README: all listed values are machine-learned estimates of what the stated method would give and should not be cited as calculations or measurements. Some random noise has been added.

Evaluating the relaxed work of separation (impurity left on the energetically preferred surface) for the Ag(111)/ruthenium diboride-type OsB2(210) interface with 3.8e14 P atoms per square centimetre (remark: not checked against measurements) with surrogate r2SCAN gives 0.6 J/m².
Evaluating the relaxed work of separation for the interface between Ni(111) and α-silicon nitride-type Si3N4(0001) containing 11.6 atoms of N per square nanometre (remark: this method failed its lab check) with surrogate r2SCAN+rVV10 gives 2.2 J/m².
The relaxed film-substrate work of separation that surrogate r2SCAN+rVV10 assigns to the Bi(0001)/Mo-ended SrMoO3(001) (cubic perovskite structure) interface with H at an areal density of 10.0 nm^-2 (remark: this method has passed no lab check, and failed one on pairs that react) is 0.1 J/m2.
The surrogate r2SCAN prediction for the work of adhesion (energy per area to part the interface into relaxed surfaces, leaving the impurity where the energy is lower) of Ru(0001) on Zr-ended CaZrO3(010) (orthorhombic perovskite structure) with Al at a coverage of 1/4 ML where the two meet (remark: not checked against measurements) is 2.1 J/m2.
Property: relaxed work of separation; system: the Sb(0001)/GaN(11-20) (wurtzite structure) boundary decorated with 3/4 ML of Mg (remark: this method failed its lab check); surrogate r2SCAN+rVV10 value: 1.3 J/m2.
Surrogate r2SCAN+rVV10 separation energy per unit area (after relaxation, impurity kept on the side that minimizes the energy) for the Pt(111)/fluorite-type CaF2(111) interface with 5.6 atoms/nm² of B (remark: this method failed a lab check: a work of adhesion's change between two substrates): 0.68 J/m².
According to surrogate r2SCAN+rVV10, the separation energy per unit area (after relaxation, impurity kept on the side that minimizes the energy) for Sb(0001) on ruthenium diboride-type RuB2(110) with 6.8 atoms of Cl per square nanometre trapped beneath the film (remark: this method has passed no lab check, and failed one on pairs that react) equals about 0.44 J/m2.
Turning to an interface holding Zr at a dose of 3.9e14 cm^-2 between Sb(0001) and W2B(101) (CuAl2 structure) (remark: this method has passed no lab check, and failed one on pairs that react), the surrogate r2SCAN+rVV10 separation energy per unit area (after relaxation, impurity kept on the side that minimizes the energy) amounts to 2.7 J/m².
The short answer is that the surrogate r2SCAN+rVV10 relaxed film-substrate work of separation for the Al3Sc(111)/anti-CdI2-type Ta2C(01-11) boundary decorated with 1.0e15 atoms/cm² of Si (remark: this method has passed no lab check, and failed one on pairs that react) is 2.0 J/m2.
Within the surrogate r2SCAN approximation, the work of separation for the interface between Al(001) and HfC(110) (rock salt structure) containing F at a dose of 1.1e15 cm^-2 (remark: not checked against measurements) takes the value 3.4 J/m2.
As for the AgMg(110)/orthorhombic perovskite-type LaScO3(100) stack with F impurities at 8.7e14 cm⁻² between the layers (remark: not checked against measurements), the work of adhesion (energy per area to part the interface into relaxed surfaces, leaving the impurity where the energy is lower) with surrogate r2SCAN comes out at 1.18 J/m².
